Q: What does an ML model of the study of a defect (r2SCAN, against HSE06's band edges, with one trapped carrier's self-interaction removed) give for Mg$_{In}$ in ordered In$_{0.5}$Ga$_{1.5}$O$_{3}$ [P$\bar{1}$] (remark: further charges may be stable)?
A: The defect's formation energy in mid-gap, under the growth that favours it is 1.17 eV.

Q: What does ML-r2SCAN+rVV10 with HSE06 band edges give for Li$_{Hg}$ in HgSb$_{2}$Te$_{4}$ [I$\bar{4}$] (at the chemical potential limit most favorable to the defect) (remark: further charges may be stable)?
A: The formation energy with Fermi level in mid gap is -0.01 eV.

Q: What does ML-r2SCAN+rVV10 with HSE06 band edges give for Hf$_{Sr}$ in Sr$_{2}$GaSiP [P2$_{1}$/m] (at the chemical potential limit most favorable to the defect) (remark: further charges may be stable)?
A: The formation energy with Fermi level in mid gap is 2.17 eV.

Task: estimate the ML model of the study of a defect (r2SCAN, against HSE06's band edges) result for Fe$_{i}$ in ordered GaSb$_{0.125}$As$_{0.875}$ [F$\bar{4}$3m] (remark: further charges may be stable).
Answer: defect's formation energy in mid-gap, under the growth that favours it 2.29 eV

Q: What does ML-r2SCAN with HSE06 band edges give for Ta on Rh's site in Ba2RhTaO6 [I4/m] (in the growth that favours it most) (remark: further charges may be stable)?
A: The formation energy with Fermi level in mid gap is 0.40 eV.

Task: estimate the ML-r2SCAN+rVV10 with HSE06 band edges result for V$_{Be}$ in K$_{2}$BaBe$_{2}$Bi$_{2}$P$_{6}$ [P6$_{3}$/mmc] (at the chemical potential limit most favorable to the defect) (remark: further charges may be stable).
Answer: formation energy with Fermi level in mid gap 1.09 eV

Task: estimate the ML-r2SCAN+rVV10 with HSE06 band edges result for Mg on Zn's site in MgZnTe2 [P3m1] (in the growth that favours it most) (remark: further charges may be stable).
Answer: formation energy with Fermi level in mid gap -0.07 eV

Task: estimate the ML model of the study of a defect (r2SCAN+rVV10, against HSE06's band edges) result for In on Pb's site in Pb2BrCl3 [C2/m] (remark: further charges may be stable).
Answer: defect's formation energy in mid-gap, under the growth that favours it 0.58 eV

Task: estimate the ML-r2SCAN with HSE06 band edges result for O vacancy in CsSc(SO4)2 [P-3m1] (in the growth that favours it most) (remark: further charges may be stable).
Answer: formation energy with Fermi level in mid gap 0.92 eV

Task: estimate the ML-r2SCAN with HSE06 band edges result for N$_{O}$ in pyrochlore lanthanum zirconate (at the chemical potential limit most favorable to the defect) (remark: further charges may be stable).
Answer: formation energy with Fermi level in mid gap 1.21 eV

Task: estimate the ML-r2SCAN with HSE06 band edges result for V$_{Be}$ in stannite Cu$_{2}$BeSnS$_{4}$ (at the chemical potential limit most favorable to the defect) (remark: further charges may be stable).
Answer: formation energy with Fermi level in mid gap 1.17 eV

Q: What does an ML model of the study of a defect (r2SCAN, against HSE06's band edges) give for H$_{i}$ in Ba$_{3}$Y$_{2}$O$_{6}$ [I4/mmm] (remark: further charges may be stable)?
A: The defect's formation energy in mid-gap, under the growth that favours it is 0.40 eV.

Q: What does an ML model of the study of a defect (r2SCAN, against HSE06's band edges) give for Zn$_{Al}$ in ordered In$_{0.25}$Al$_{0.75}$As [P$\bar{4}$3m] (remark: further charges may be stable)?
A: The defect's formation energy in mid-gap, under the growth that favours it is -0.09 eV.

Task: estimate the ML-r2SCAN+rVV10 with HSE06 band edges result for H$_{i}$ in NaBr·2H$_{2}$O [P2$_{1}$/c] (at the chemical potential limit most favorable to the defect) (remark: further charges may be stable).
Answer: formation energy with Fermi level in mid gap 1.53 eV

Q: What does ML-r2SCAN with HSE06 band edges give for Al$_{O}$ in AlNb$_{3}$O$_{9}$ [P$\bar{6}$c2] (at the chemical potential limit most favorable to the defect) (remark: further charges may be stable)?
A: The formation energy with Fermi level in mid gap is 3.21 eV.

Task: estimate the ML model of the study of a defect (r2SCAN, against HSE06's band edges) result for Al on Hf's site in PbHfO3 [Pbam] (remark: further charges may be stable).
Answer: defect's formation energy in mid-gap, under the growth that favours it 0.40 eV

Task: estimate the ML-r2SCAN with HSE06 band edges result for Er on Y's site in Ra3Y4O9 [R-3] (in the growth that favours it most) (remark: further charges may be stable).
Answer: formation energy with Fermi level in mid gap 0.10 eV

Q: What does an ML model of the study of a defect (r2SCAN, against HSE06's band edges) give for Ag$_{i}$ in Cu$_{2}$SiSe$_{3}$ [Cc] (remark: further charges may be stable)?
A: The defect's formation energy in mid-gap, under the growth that favours it is 1.72 eV.

Task: estimate the ML-r2SCAN+rVV10 with HSE06 band edges result for P$_{S}$ in BiInS$_{3}$ [P2$_{1}$/m] (at the chemical potential limit most favorable to the defect) (remark: further charges may be stable).
Answer: formation energy with Fermi level in mid gap 1.04 eV

Q: What does ML-r2SCAN with HSE06 band edges give for Si on O's site in Li2GeO3 [Cmc21] (in the growth that favours it most) (remark: further charges may be stable)?
A: The formation energy with Fermi level in mid gap is 4.70 eV.

Task: estimate the ML-r2SCAN with HSE06 band edges result for F vacancy in CrF3 [R-3c] (in the growth that favours it most) (remark: further charges may be stable).
Answer: formation energy with Fermi level in mid gap 0.99 eV

Task: estimate the ML-r2SCAN with HSE06 band edges result for Sr$_{O}$ in Ti(SeO$_{3}$)$_{2}$ [P2$_{1}$/c] (at the chemical potential limit most favorable to the defect) (remark: further charges may be stable).
Answer: formation energy with Fermi level in mid gap 2.38 eV

Q: What does ML-r2SCAN+rVV10 with HSE06 band edges give for As$_{Al}$ in Al$_{8}$In$_{3}$GaAs$_{12}$ [R3] (at the chemical potential limit most favorable to the defect) (remark: further charges may be stable)?
A: The formation energy with Fermi level in mid gap is 1.54 eV.

Task: estimate the ML-r2SCAN+rVV10 with HSE06 band edges result for Mg$_{In}$ in ZnInAsTe [R3m] (at the chemical potential limit most favorable to the defect) (remark: further charges may be stable).
Answer: formation energy with Fermi level in mid gap 0.54 eV

Task: estimate the ML-r2SCAN+rVV10 with HSE06 band edges result for Nb on W's site in W7MoSe16 [P-6m2] (in the growth that favours it most) (remark: further charges may be stable).
Answer: formation energy with Fermi level in mid gap -0.41 eV

Task: estimate the ML-r2SCAN with HSE06 band edges result for H$_{i}$ in TmPtSb [F$\bar{4}$3m] (at the chemical potential limit most favorable to the defect) (remark: further charges may be stable).
Answer: formation energy with Fermi level in mid gap 1.69 eV

Q: What does ML-r2SCAN with HSE06 band edges give for F on Se's site in GeIrSe [P21] (in the growth that favours it most) (remark: further charges may be stable)?
A: The formation energy with Fermi level in mid gap is 1.64 eV.

Q: What does ML-r2SCAN+rVV10 with HSE06 band edges give for S on Sc's site in K2Sc2TeS6 [C2/m] (in the growth that favours it most) (remark: further charges may be stable)?
A: The formation energy with Fermi level in mid gap is 1.30 eV.

Q: What does ML-r2SCAN with HSE06 band edges give for O vacancy in C4H7BF2N2O2 [P21/c] (in the growth that favours it most) (remark: further charges may be stable)?
A: The formation energy with Fermi level in mid gap is 1.78 eV.

Q: What does ML-r2SCAN with HSE06 band edges give for Ta$_{Nb}$ in SrTl$_{2}$Nb$_{2}$O$_{9}$ [Cmc2$_{1}$] (at the chemical potential limit most favorable to the defect) (remark: further charges may be stable)?
A: The formation energy with Fermi level in mid gap is -0.32 eV.

Task: estimate the ML-r2SCAN+rVV10 with HSE06 band edges result for As$_{Te}$ in ordered Mg$_{0.25}$Hg$_{0.75}$Te [Amm2] (at the chemical potential limit most favorable to the defect) (remark: further charges may be stable).
Answer: formation energy with Fermi level in mid gap 0.70 eV

Task: estimate the ML-r2SCAN with HSE06 band edges result for Mg$_{Sc}$ in Ba$_{2}$ScTaO$_{6}$ [Fm$\bar{3}$m] (at the chemical potential limit most favorable to the defect) (remark: further charges may be stable).
Answer: formation energy with Fermi level in mid gap -0.77 eV